At the ML-DFT-r2SCAN level, HgSb10O10S6 (P1) shows a mean electron effective mass of 1.25 m_e.